Estimates, from a fitted model

Columns: ML-estimated highest phonon frequency [THz]; ML-estimated volume per atom [Å³ per atom]; ML-estimated bulk modulus K [GPa]
HoAsSe4 is 8.4 25.7 40.0
Yb2Te3 (Ia-3, No. 206) is 4.3 32.4 47.3
Tl2O2 (Immm, No. 71) is 13 17.59 62
Na3TbCl6 is 8.0 25.5 20.9
Si0.64Ge0.36 is 14 20.9 89
SnHgS3 is 10 23.1 40.6
Sr2ZnSeO6 is 23 12.02 139
K2Zn0.01Pt0.99Cl4 is 10.0 29.2 14.5
Zr2Ga4Si8Ge3 is 11 17.43 97
CsAl(GeSe3)2 is 12 29.2 21.4
K2Tm2HgMo4O17 is 28 14.99 62
Cl2O5 is 36 15.87 10.7
H4Ti is 51 6.60 69
Mg(NH3)2Cl2 is 87 11.56 23.1
AsHF6 (R-3, No. 148) is 44 12.33 9.1
Nd2CoO4 is 19 13.14 140
TiNiAu is 7.8 14.59 167
Rb2Zn2Cr3O12 is 29 16.28 28.8
Rb2Fe4Te3I10 is 7.0 37.2 12.4
Ni0.9525Co0.04Al0.0517Fe0.0033Si0.9525O3 is 31 10.36 148
SrY2NiO5 is 23 13.00 138
Sr1.9Ba0.1GeO4 is 24 15.18 85
Cs6Zn2Ag3Br13 is 6.1 35.7 13.3
LuAl3B4O12 is 41 8.88 195
Na2Cr3Se3Br5 is 8.9 24.1 28.9
CuNiO2 is 18 9.90 148
Cu3SnS3Br (R3m, No. 160) is 10 20.7 57
Eu2Y7V4O10 is 16 14.69 128
La2Ir2O7 is 19 12.71 179
BaGa2Ti2O8 is 27 14.04 90
Im-3 Yb(CrSb3)4 is 7.0 23.3 74
Be3P2 (I4_1/acd, No. 142) is 21 12.79 101